- Ca6AsP2Br3 [C2/m]: ML-r²SCAN+rVV10 m_h* 2.05 mₑ